Calculated results with some random noise added

orthorhombic hafnium oxide (space group Pca2₁), oxygen-site nitrogen next to oxygen-site fluorine by approximate HSE06 (remark: the host may rearrange around F_O–N_O(+6); F_O–N_O(+6) may not be converged; F_O–N_O(+5) may not be converged) → E(6+/5+) - E_VBM 1.15 eV
monoclinic zirconia (space group P2₁/c), oxygen-site chlorine next to zirconium-site calcium by approximate HSE06 (remark: the host may rearrange around Ca_Zr–Cl_O(+1)) → E(1+/1−) - E_VBM 1.08 eV
diamond cubic silicon (space group Fd-3m), silicon self-interstitial next to an indium substitutional by approximate HSE06 (remark: at or just beyond a band edge in HSE06) → acceptor ionization energy (0/1−) 0.89 eV
sapphire (alumina), oxygen vacancy next to aluminum-site yttrium by approximate HSE06 → E(1−/2−) - E_VBM 7.57 eV